Output of a DFT surrogate for possibly hypothetical materials (not simulated directly).

NbB/α-Ga2O3(0001) by ML-r²SCAN with HSE06 band edges (remark: this method failed a lab check) => electron barrier 0.3 eV
Al6Te7 [P21/m, monoclinic], substitutional chromium impurity at the tellurium site by ML-DFT-HSE06 (remark: further charges may be stable) => transition level above valence band (+1/0) 0.0 eV
film of GaAs(111)B [F-43m] on BaSnF6(01-12) [R-3] by ML-r²SCAN+rVV10 (remark: this method failed a lab check) => work of separation 0.4 J/m²
LaGaO3(010) (orthorhombic perovskite structure)–Pb(111) interface by ML-r²SCAN+rVV10 (remark: this method failed a lab check) => work of separation 1.4 J/m²
Al0.625Ga0.375As0.5P0.375Sb0.125/ZnS0.6875Se0.25Te0.0625 on Ge(110) by ML-HSE06 with spin–orbit coupling (remark: this method failed a lab check) => electron barrier from the first layer into the second -0.2 eV
CaPt2Si2 [I4/mmm, tetragonal], neutral missing calcium atom, Ca-rich by ML-DFT-r2SCAN => defect formation energy 3.5 eV
CoSi2(110) contact to monolayer BiOI by ML-r²SCAN+rVV10 => unrelaxed work of separation 0.3 J/m²
LaYO3(100) [Pnma]/LuNiSb(110) [F-43m] heterojunction by ML-r²SCAN+rVV10 with HSE06 band edges => valence offset (film less substrate) -3.8 eV